ML estimates

3C-SiC (100) contacted by FeZn$_{13}$
functional: ML-r²SCAN
interface energy: 1.84 J/m²

SiGe (110) contacted by Ti$_{3}$AlC$_{2}$
functional: ML-r²SCAN
interface energy: -0.78 J/m²

AlN (000$\bar{1}$) contacted by RuB$_{2}$
functional: ML-r²SCAN
interface energy: 2.29 J/m²

AlAs (001) contacted by Mo$_{3}$S$_{4}$
functional: ML-r²SCAN
interface energy: 0.67 J/m²

Pt2Te3 on InAlAs2(001)
functional: ML-r²SCAN
interface energy: 0.62 J/m²

VH2 on SiGe(110)
functional: ML-r²SCAN
interface energy: 1.15 J/m²

GaN (10$\bar{1}$0) contacted by Ag
functional: ML-r²SCAN
interface energy: 1.83 J/m²

AlGaN$_{2}$ (000$\bar{1}$) contacted by PtSn
functional: ML-r²SCAN
interface energy: 2.18 J/m²

Ge (110) contacted by ZrNi$_{2}$Ga
functional: ML-r²SCAN
interface energy: 0.34 J/m²

AlAs (110) contacted by TaB$_{2}$
functional: ML-r²SCAN
interface energy: 1.41 J/m²

AlSb (110) contacted by Pt$_{2}$Ga$_{3}$
functional: ML-r²SCAN
interface energy: 0.37 J/m²

CaMg2 on InGaP2(001)
functional: ML-r²SCAN
interface energy: -1.16 J/m²

3C-SiC (110) contacted by PtSn$_{2}$
functional: ML-r²SCAN
interface energy: 2.01 J/m²

SrSi on AlP(001)
functional: ML-r²SCAN
interface energy: -0.06 J/m²

NiSb on ZnO(10-10)
functional: ML-r²SCAN
interface energy: 1.22 J/m²

ScIn3 on Si(110)
functional: ML-r²SCAN
interface energy: 0.68 J/m²

4H-SiC (000$\bar{1}$) contacted by ScAs
functional: ML-r²SCAN
interface energy: 2.15 J/m²

Si (110) contacted by PtSn$_{2}$, with Be segregation
functional: ML-r²SCAN
interface energy: 0.70 J/m²

Si (111) contacted by Pt$_{3}$In, with Sn segregation
functional: ML-r²SCAN
interface energy: -0.83 J/m²

ZnTe (110) contacted by ScGa$_{2}$
functional: ML-r²SCAN
interface energy: 0.43 J/m²

Si (111) contacted by Pt$_{2}$Sn$_{3}$, with In segregation
functional: ML-r²SCAN
interface energy: 0.50 J/m²

ZnS (001) contacted by ScRh$_{3}$
functional: ML-r²SCAN
interface energy: -0.17 J/m²

K on AlGaSb2(110)
functional: ML-r²SCAN
interface energy: -0.61 J/m²

GaSb (100) contacted by Zn
functional: ML-r²SCAN
interface energy: 0.60 J/m²

CdSe (0001) contacted by Hf
functional: ML-r²SCAN
interface energy: -0.60 J/m²

GaN (0001) contacted by PdSn$_{4}$
functional: ML-r²SCAN
interface energy: 1.25 J/m²

In on diamond(001)
functional: ML-r²SCAN
interface energy: 4.30 J/m²

GaAs (100) contacted by ErPt$_{2}$
functional: ML-r²SCAN
interface energy: 0.44 J/m²

CdSe (000$\bar{1}$) contacted by ZrB$_{2}$
functional: ML-r²SCAN
interface energy: 0.65 J/m²

CdSe (0001) contacted by MoNi$_{4}$
functional: ML-r²SCAN
interface energy: 1.09 J/m²

InAlP$_{2}$ (110) contacted by Hf$_{5}$Ga$_{3}$
functional: ML-r²SCAN
interface energy: -0.15 J/m²

Ge (100) contacted by WIr
functional: ML-r²SCAN
interface energy: 1.07 J/m²